Machine-learning estimates, not calculations

With ML-HSE, we obtain for Br on O's site next to interstitial Al in theta-Al2O3 (C2/m) a pair binding energy (positive means attraction) for neutral pair from neutral constituents of 2.07 eV. With surrogate HSE, we obtain for the complex formed by a N vacancy and a N vacancy in GaN (gallium nitride) a pair binding energy (positive means attraction) for Fermi energy at the valence band edge of -1.73 eV. With ML-predicted r²SCAN, we obtain for vacancy-assisted diffusion of substitutional N on Si sites in 4H-silicon carbide (q = +2) a migration barrier of 6.81 eV. With estimated HSE, we obtain for the complex formed by a F-for-P substitution and a Zr-for-Ga substitution in GaP (gallium phosphide) a pair binding energy (positive means attraction) for (F<sub>P</sub>–Zr<sub>Ga</sub>)<sup>2+</sup> from F<sub>P</sub><sup>1+</sup> + Zr<sub>Ga</sub><sup>1+</sup> of 0.34 eV. With ML-predicted HSE, we obtain for the complex formed by a C-for-Si substitution and a Pd-for-Ge substitution in zinc-blende SiGe (an ordered alloy) a pair binding energy (positive means attraction) for (C<sub>Si</sub>–Pd<sub>Ge</sub>)<sup>2-</sup> from C<sub>Si</sub><sup>0</sup> + Pd<sub>Ge</sub><sup>2-</sup> of 0.3 eV. Calculations on the complex formed by a La-for-Hf substitution and Ni in an interstitial position in HfO<sub>2</sub> (hafnium oxide) (#29) with ML-predicted HSE yield a pair binding energy (positive means attraction) for Fermi energy at the conduction band edge of 0.27 eV. With estimated HSE, we obtain for Ti on Si's site next to interstitial Si in diamond cubic Si (Fd-3m) (remark: shallow levels aren't counted) a transition level ε(2+/0) measured from the VBM of 0.71 eV. Calculations on C on Si's site next to a vacancy of O in ZrSiO4 (I41/amd) with surrogate HSE (remark: shallow levels aren't counted) yield a transition level ε(2+/0) measured from the VBM of 3.99 eV. Calculations on the complex formed by a Zn-for-In substitution and K in an interstitial position in cubic indium oxide with ML-estimated HSE yield a pair binding energy (positive means attraction) for Fermi level at the host's own trapped hole's level of -0.07 eV. Calculations on the complex formed by a C-for-La substitution and F in an interstitial position in A-type lanthanum oxide with ML-predicted HSE yield a pair binding energy (positive means attraction) for Fermi energy at mid-gap of 0.88 eV. With ML-HSE, we obtain for the complex formed by H in an interstitial position and Mn in an interstitial position in diamond (carbon) (remark: shallow levels aren't counted) a transition level ε(1+/0) measured from the VBM of 3.32 eV. With ML-HSE, we obtain for the complex formed by an As-for-O substitution and a Sr-for-Zr substitution in monoclinic zirconia (#14) (remark: shallow levels aren't counted) a transition level ε(1+/0) measured from the VBM of 2.59 eV. Calculations on the complex formed by an In vacancy and an In vacancy in InGaZnO<sub>4</sub> (IGZO) (#10) (an ordered alloy) with ML-predicted HSE (remark: shallow levels aren't counted) yield a transition level ε(3-/4-) measured from the VBM of 2.39 eV. With ML-r²SCAN, we obtain for Mn migration by the vacancy mechanism in Y2O3 (Ia-3) (bixbyite, on Y's site, paired with a vacancy of Y, charge +1) a migration barrier of 2.74 eV. Calculations on the complex formed by a Zn vacancy and Fe in an interstitial position in zinc-blende ZnS (#216) with estimated HSE (remark: shallow levels aren't counted) yield a transition level ε(2+/1+) measured from the VBM of 0.32 eV. With ML-predicted r²SCAN, we obtain for Pt<sub>i</sub> migration in CdTe (cadmium telluride) (q = 0) a migration barrier of 0.61 eV. With surrogate HSE, we obtain for the complex formed by a F-for-O substitution and a Sr-for-Ga substitution in beta-gallium oxide a pair binding energy (positive means attraction) for (F<sub>O</sub>–Sr<sub>Ga</sub>)<sup>0</sup> from F<sub>O</sub><sup>1+</sup> + Sr<sub>Ga</sub><sup>1-</sup> of 0.94 eV. With ML-HSE, we obtain for the complex formed by a Cl-for-S substitution and a Mg-for-Mo substitution in 2H-molybdenum disulfide a pair binding energy (positive means attraction) for (Cl<sub>S</sub>–Mg<sub>Mo</sub>)<sup>2-</sup> from Cl<sub>S</sub><sup>0</sup> + Mg<sub>Mo</sub><sup>2-</sup> of 1.68 eV. Calculations on vacancy-assisted diffusion of substitutional Cu on Ru sites in Ru (ruthenium) with ML-predicted r²SCAN yield a migration barrier of 2.06 eV. Calculations on Fe on Sn's site next to N on O's site in alpha-SnO (P4/nmm) with ML-estimated HSE (remark: shallow levels aren't counted) yield a transition level ε(1+/0) measured from the VBM of 0.13 eV. With ML-predicted HSE, we obtain for a vacancy of Si next to interstitial F in alpha-quartz SiO2 (P3221) (remark: shallow levels aren't counted) a transition level ε(3-/5-) measured down from the CBM of 1.51 eV. With ML-HSE, we obtain for the complex formed by a Zr vacancy and Cu in an interstitial position in HfZrO<sub>4</sub> (HZO) (#7) (an ordered alloy) (remark: shallow levels aren't counted) a transition level ε(1-/2-) measured from the VBM of 1.78 eV. With ML-predicted HSE, we obtain for the complex formed by a Li-for-Sc substitution and a Sc-on-O antisite defect in cubic scandium oxide (#206) a pair binding energy (positive means attraction) for (Li<sub>Sc</sub>–Sc<sub>O</sub>)<sup>3-</sup> from Li<sub>Sc</sub><sup>2-</sup> + Sc<sub>O</sub><sup>1-</sup> of 0.3 eV. Calculations on the complex formed by a Mg-for-W substitution and a Re-for-W substitution in 2H-tungsten diselenide (#194) with ML-predicted HSE (remark: shallow levels aren't counted) yield a transition level ε(0/1-) measured from the VBM of 0.29 eV. Calculations on the complex formed by a Ga-for-P substitution and a Se-for-P substitution in InP (indium phosphide) with ML-HSE yield a pair binding energy (positive means attraction) for Fermi energy at mid-gap of 0.25 eV. Calculations on B on Al's site next to I on O's site in rhombohedral LaAlO3 (R-3c) with ML-predicted HSE (remark: shallow levels aren't counted) yield a transition level ε(3+/1+) measured from the VBM of 0.84 eV. Calculations on C on Ca's site next to a vacancy of F in CaF2 (Fm-3m) with estimated HSE yield a pair binding energy (positive means attraction) for Fermi energy at the conduction band edge of 1.64 eV. Calculations on the complex formed by a Sn-for-Si substitution and a Sr-for-Si substitution in beta-silicon nitride with estimated HSE yield a pair binding energy (positive means attraction) for (Sn<sub>Si</sub>–Sr<sub>Si</sub>)<sup>1+</sup> from Sn<sub>Si</sub><sup>0</sup> + Sr<sub>Si</sub><sup>1+</sup> of 0.26 eV. With ML-estimated HSE, we obtain for the complex formed by a S-for-O substitution and an O vacancy in MgO (magnesium oxide) (remark: shallow levels aren't counted) a transition level ε(1+/0) measured from the VBM of 3.9 eV. Calculations on the complex formed by a F-for-O substitution and an In-for-Ge substitution in argutite (germanium dioxide) with ML-HSE yield a pair binding energy (positive means attraction) for (F<sub>O</sub>–In<sub>Ge</sub>)<sup>1+</sup> from F<sub>O</sub><sup>1+</sup> + In<sub>Ge</sub><sup>0</sup> of 0.44 eV. Calculations on the complex formed by a S-for-Se substitution and a W-for-Zn substitution in ZnSe (zinc selenide) with ML-predicted HSE yield a pair binding energy (positive means attraction) for neutral pair from neutral constituents of 0.29 eV. With estimated r²SCAN, we obtain for P migration by the vacancy mechanism in BeO (P63mc) (wurtzite, on Be's site, paired with a vacancy of Be, charge +1) a migration barrier of 2.85 eV.